To the reader: each result here is what a machine-learned model estimates the named functional would give, not a calculation or measurement. Some random noise has been added.

Applied to Nb (110) on Ta-terminated tungsten carbide-type TaN (0001) with chlorine at an areal density of 7.2 nm^-2 where the two meet (remark: not checked against measurements), ML-predicted r²SCAN gives the work of separation (relaxed, with the impurity staying on whichever surface gives the lower energy) as 0.27 J/m^2.
For a system consisting of interstitial hydrogen at the interface of amorphous La₂O₃ on Si (001) (remark: an idealized interface; a learned potential made the glass), the ML-predicted r²SCAN dopant segregation energy is -0.12 eV.
Based on ML-predicted r2SCAN+rVV10, the relaxed separation energy per unit area for the Au (111)/OsO₂ (110) stack with 12.1 atoms/nm² of chromium between the layers (remark: this method has passed no lab check, and failed one on pairs that react) is estimated at 3.4 J/m^2.
In the ML-predicted r2SCAN+rVV10 description of a film of Na (110) on SrF₂ (111) with phosphorus at 1.17 monolayer coverage at the interface (remark: this method failed a lab check: a work of adhesion's change between two substrates), the relaxed interfacial work of separation is 0.3 J/m^2.
In ML-predicted r²SCAN, the interfacial work of separation associated with Al (111) on AlF₃ (01-12) with 4.2 atoms/nm² of sulfur where the two meet (remark: not checked against measurements) is about 0.4 J/m^2.
Going by ML-predicted r²SCAN, the segregation energy (dopant energy at the best interface site minus that inside the semiconductor) for antimony substituting for Ge at the YIn (relaxed from COD 1539397)/Ge (110) interface (remark: an idealized interface) should be about -1.20 eV.
The ML-predicted r²SCAN data give the best-site segregation energy (interface minus semiconductor interior) for amorphous TiO₂ on Si (001) with the nitrogen-on-Si substitution at the interface (remark: an idealized interface; a learned potential made the glass) as -1.9 eV.
Checked the ML-predicted HSE binding energy for neutral defects (> 0 is attractive) for Fe on Ge's site next to interstitial H in zinc-blende SiGe (F-43m, an ordered alloy) and got 2.1 eV.
Property: E_bind (neutral defects, energy cost of separating the pair); system: the complex formed by silicon-site tungsten and germanium-site calcium in zinc-blende SiGe (ordered alloy structure); ML-predicted HSE value: about 2.71 eV.
The ML-predicted HSE interstitial trapping energy for one chromium atom in an interstitial position trapped by the Ge3V cluster in elemental silicon-I (remark: all defects neutral) is 2.8 eV.
The entry for one vanadium atom in an interstitial position at an interface site in the ZrNi₃ (relaxed from COD 1523228)/Si (001) stack (remark: an idealized interface) records the ML-predicted r²SCAN segregation energy (energy change on moving the dopant from inside the semiconductor to its most stable interface site) as -1.93 eV.
